Compound  Functional  Grain boundary segregation free energy [eV]
C in Pt at 400 K  ML-r2SCAN meta-GGA  -0.40
Mn-doped Cu at 450 K  ML-r2SCAN meta-GGA  -0.24
Hf-doped Al at 800 K  ML-r2SCAN meta-GGA  -0.32
C-doped Mo at 700 K  ML-r2SCAN meta-GGA  -2.24
Ta-doped Ni at 800 K  ML-r2SCAN meta-GGA  -0.50
Tc in Cu at 850 K  ML-r2SCAN meta-GGA  -0.29
Tl-doped Au at 600 K  ML-r2SCAN meta-GGA  -0.38
Pt-doped Ir at 400 K  ML-r2SCAN meta-GGA  -0.34
Sn solute in hcp Co at 500 K  ML-r2SCAN meta-GGA  -0.57
Zn-doped Ni at 650 K  ML-r2SCAN meta-GGA  -0.17
Co-doped Ru at 450 K  ML-r2SCAN meta-GGA  -0.33
Y in Ag at 650 K  ML-r2SCAN meta-GGA  -0.39